Neural-network predictions:

Q: What does ML-DD-RSH-CAM give for B on As's site in ZnGa2SiAs4 (I-42m) (remark: further charges may be stable)?
A: The (1-/0) thermodynamic transition level above the valence band edge is 0.16 eV.